# Neural-network predictions for possibly hypothetical materials (not calculations)

amorphous SiO2/HfO2 with a mixed-oxide dipole layer (75% Ho, 25% Tb) | ML-r²SCAN (remark: a learned potential made the glass; this method failed a lab check; the HfO2 is largely crystalline) | threshold shift -0.359 V
Ga0.6875Al0.3125As/InAs, (001) orientation, at the in-plane lattice constant of In0.125Al0.875As | ML-HSE06 + SOC (remark: this method failed a lab check) | electron barrier from the first layer into the second -0.79 eV
Sr4Zn3Si3O13 [P-43n], (110)-oriented surface | ML-r²SCAN | ionization energy 4.90 eV
Al0.5625Ga0.4375As0.75P0.25/In0.25Ga0.75P on GaP(110) | ML-HSE06 + SOC (remark: this method failed a lab check) | hole barrier from the first layer into the second 0.12 eV